rutile-structured ZnF2(110)/Pd(001) interface by ML-r2SCAN+rVV10 (remark: this method failed a lab check) -> reversible work per unit area to separate the interface into two free surfaces 0.78 J/m^2
P63/m Sr3GaN3(0001) on P63/mmc WSe2(0001) by ML-r2SCAN+rVV10 with HSE06 band edges -> ΔEv (Sr3GaN3 relative to WSe2) 0.46 eV
single-layer ZrS3/Ir(100) by ML-r2SCAN+rVV10 -> ideal work of separation (unrelaxed) 3.20 J/m^2
AlMo3N5 in P2_1, #4 by ML-PBEsol -> K0 293 GPa
Hf2BiIn in P4/mmm, #123 by ML-r2SCAN -> plasma frequency ωp 4.80 eV
dilithium oxalate in P2_1/c, #14 by ML-r2SCAN -> K0 44.0 GPa
NaLiAlZn2GaH12 in P321, #150, evaluated at temperature T = 300 K by ML-r2SCAN -> lattice contribution to thermal conductivity in the isotopically pure limit 1.99 W/(m K)
In0.9375Ga0.0625As/In0.125Al0.3125Ga0.5625As0.5625Sb0.4375 heterojunction on a (001) GaP0.0625Sb0.9375 substrate by ML-HSE06 + spin-orbit coupling (remark: this method failed a lab check) -> ΔEc (In0.125Al0.3125Ga0.5625As0.5625Sb0.4375 relative to In0.9375Ga0.0625As) 0.72 eV
Ca6OBr2 in Pnnm, #58 by ML-r2SCAN -> intrinsic resistivity at 300 K 54 μΩ·cm
ScCo3B2 in P6/mmm, #191 by ML-PBEsol + spin-orbit coupling -> intrinsic resistivity at 300 K 18.9 μΩ·cm
single-layer Sb2Te3/NbC(100) by ML-r2SCAN+rVV10 with HSE06 band edges (remark: this method failed a lab check) -> Ec − EF at the interface -0.37 eV
Zr2NiRh in Amm2, #38, (0 1 3) slab by an ML model of the study of adsorption in HSE06+D4 (starting from r2SCAN's structures) -> H2O adsorption energy (HSE06+D4) -1.01 eV
single-layer MoS2/a-Sc0.7Al0.3O0.91N0.39 interface by ML-r2SCAN with hybrid band edges (remark: a learned potential made the glass; this method failed a lab check) -> electron injection barrier 2.34 eV
Bi24V2O41 in C2 by ML-HSE06 -> high-frequency dielectric constant ε∞ 5.20
monolayer SnSe on Y(10-10) by ML-r2SCAN+rVV10 with HSE06 band edges (remark: this method failed a lab check) -> Ec − EF at the interface 0.66 eV
C17H15AsO4 in P1, #1 by ML-r2SCAN+rVV10 -> shear modulus of elasticity 5.0 GPa
delafossite-structured CuAlO2(01−12)/Bi(0001) interface by ML-r2SCAN+rVV10 (remark: this method failed a lab check) -> reversible work per unit area to separate the interface into two free surfaces 0.45 J/m^2
RbNaSeO4 in Ama2 by ML-r2SCAN -> me* 0.58 m0
Sr2InSnN in P2_1/m, #11 by ML-r2SCAN, quasi-harmonic to first order -> direction-averaged linear expansion coefficient αL(300 K) computed with the r2SCAN functional 13.3 ×10⁻⁶ K⁻¹
AlSi7As14P2Pt4 in P1, #1, (1 1 0) slab by ML-r2SCAN+rVV10 -> work function φ 5.00 eV
HfN/diamond(110) contact by ML-r2SCAN with HSE06 band edges (remark: this method failed a lab check) -> Ec − EF at the interface 4.36 eV
chromium orthoniobate in P2/c, #13, chromium self-interstitial, at the chemical potential limit most favorable to the defect by ML-r2SCAN with HSE06 band edges (remark: further charges may be stable) -> formation energy with the Fermi level at midgap 0.26 eV
Mg3CdSb8P in P-1, #2, (0 0 1) slab, from the bulk band edges by ML-HSE06 -> VBM depth below vacuum 4.87 eV
Pm-3m PdCu3(110) on I-42d CdSiAs2(110) by ML-r2SCAN+rVV10 with HSE06 band edges (remark: this method failed a lab check) -> Ec − EF at the interface 0.78 eV